Surrogate-model predictions

Ba3SnO(110)/LiPb(11-20) interface by estimated r2SCAN+rVV10 → work of separation 0.7 J/m^2
BaAg2(011)/NiB(010) interface by estimated r2SCAN+rVV10 → work of separation 1.8 J/m^2